Surrogate-model predictions

L12 Ni₃Si(111)/hexagonal MoS₂(0001) stack | estimated r2SCAN+rVV10 (remark: this method failed a lab check: work of separation) | separation work 1.1 J m⁻²
hexagonal Y₅Ge₃(101̄0)/orthorhombic Fe₃Al₂Si₄(001) stack | estimated r2SCAN+rVV10 | separation work 3 J m⁻²
tetragonal MoSi₂(101)/tetragonal Sn(101) stack | estimated r2SCAN+rVV10 | separation work 1.8 J m⁻²
perovskite GdScO₃(110)/orthorhombic LaInO₃(110) stack | estimated r2SCAN+rVV10 | separation work 3.5 J m⁻²
hexagonal MoS₂(0001)/rhombohedral LaAlO₃(101̄4) stack | estimated r2SCAN+rVV10 | separation work 0.4 J m⁻²
cubic YMg(100)/tetragonal TiGa₃(112) stack | estimated r2SCAN+rVV10 | separation work 2.6 J m⁻²
hexagonal Ti(0001)/TiO₂(101) (P4₂/mnm) stack | estimated r2SCAN+rVV10 (remark: this method failed a lab check: work of separation) | separation work 3.8 J m⁻²
CsCl-type NdCd(111)/hexagonal Nb₂AlC(0001) stack | estimated r2SCAN+rVV10 | separation work 3.2 J m⁻²
hexagonal Sr(101̄1)/rhombohedral Cs₂O(101̄4) stack | estimated r2SCAN+rVV10 (remark: this method failed a lab check: work of separation) | separation work 0.9 J m⁻²
hexagonal BeO(0001)B/grossite CaAl₄O₇(100) stack | estimated r2SCAN+rVV10 | separation work 1.8 J m⁻²
P6422 TaSi2(0001) on P63/mmc Re(0001) | estimated r2SCAN+rVV10 | separation work 5.7 J m⁻²
cubic Li₂S(110)/tetragonal BaTiO₃(210) stack | estimated r2SCAN+rVV10 | separation work 0.9 J m⁻²
hexagonal Ti₂GaC(0001)/tetragonal Ir₃Si(101) stack | estimated r2SCAN+rVV10 | separation work 6.2 J m⁻²
orthorhombic Ca₂SnO₄(101)/anti-Ruddlesden-Popper Ca₄P₂O(001) stack | estimated r2SCAN+rVV10 | separation work 1 J m⁻²
P-3m1 La2O3(01-11) on P-6m2 InSe(0001) | estimated r2SCAN+rVV10 | separation work 0.4 J m⁻²
Co(0001) on SrO(001) | estimated r2SCAN+rVV10 (remark: this method failed a lab check: a work of adhesion's change between two substrates) | ideal work of separation (W_sep) 1 J m⁻²
Im-3m Na(100) on Cmcm VB(111) | estimated r2SCAN+rVV10 | separation work 1.2 J m⁻²
Cmcm Nb2B3(010) on Pnma Ca3SiO(001) | estimated r2SCAN+rVV10 (remark: this method failed a lab check: work of separation) | separation work 1.3 J m⁻²
R-3m B(01-12) on P42/nmc HfO2(001) | estimated r2SCAN+rVV10 | separation work 3 J m⁻²
hexagonal Al₅C₃N(0001)/antifluorite Li₂O(111) stack | estimated r2SCAN+rVV10 | separation work 1.7 J m⁻²
fcc Au(110)/tetragonal Mo₂B(001) stack | estimated r2SCAN+rVV10 | separation work 3.6 J m⁻²
hexagonal Dy(0001)/cubic ZrB₁₂(100) stack | estimated r2SCAN+rVV10 | separation work 4.2 J m⁻²
CaCu5-type ThIr₅(0001)/rhombohedral Ti₈C₅(0001) stack | estimated r2SCAN+rVV10 | separation work 6.3 J m⁻²
orthorhombic IrSi(010)/orthorhombic InS(101) stack | estimated r2SCAN+rVV10 (remark: this method failed a lab check: work of separation) | separation work 1.5 J m⁻²
cubic SrN₂O₆(110)/cubic Rb₂Se(110) stack | estimated r2SCAN+rVV10 | separation work 0.5 J m⁻²
Pm-3m CsCl(110) on P-4m2 AlInAs2(100) [zincblende (110)] | estimated r2SCAN+rVV10 | separation work 0.4 J m⁻²
monoclinic Nb₂Se(100)/rhombohedral GaF₃(101̄4) stack | estimated r2SCAN+rVV10 (remark: this method failed a lab check: work of separation) | separation work 1.3 J m⁻²
tetragonal FeNi(101)/cubic BaSnO₃(100) stack | estimated r2SCAN+rVV10 (remark: this method failed a lab check: work of separation) | separation work 2.2 J m⁻²
tetragonal CuAu(101)/cubic SiC₂N₄(100) stack | estimated r2SCAN+rVV10 (remark: this method failed a lab check: work of separation) | separation work 0.9 J m⁻²
Cmcm CaAg(001) on P42/mnm IrO2(100) | estimated r2SCAN+rVV10 | separation work 3.1 J m⁻²
tetragonal Ta₄N₅(100)/body-centered tetragonal In(110) stack | estimated r2SCAN+rVV10 | separation work 1.5 J m⁻²
CsCl-type SmRh(100)/L21 Co₂FeAl(111) stack | estimated r2SCAN+rVV10 | separation work 4.4 J m⁻²